Compound  Space group  Theory  Maximum Drude plasma frequency [eV]
trigonal MgCoCuNi4Rh2  No. 156  ML-DFT (r2SCAN)  5.36
orthorhombic MgV2Zr3  No. 65  ML-DFT (r2SCAN)  2.38